formula & space group & case & theory & remark & result \\
\hline
interface of GaSb with AlxGa1−xSb (x = 0.625) on a (001) Al0.9375Ga0.0625Sb substrate & - & - & ML-HSE06+SOC & this method failed a lab check & electron barrier from the first layer into the second layer 0.51 eV \\
AgCd on amorphous ZrO2 with 2 O/nm² between them & - & - & ML-r2SCAN & a learned potential made the glass; this method failed a lab check & EWF 4.61 eV \\
Sc3Mg3Pd2 & P2/m & - & ML-r2SCAN & - & unscreened plasma frequency 3.28 eV \\
Si2CO2 & P21 & interstitial Al & an ML model of the study of a defect (r2SCAN, against HSE06's band edges) & further charges may be stable & defect formation energy for a midgap Fermi level, minimized over the allowed atomic chemical potentials 5.79 eV \\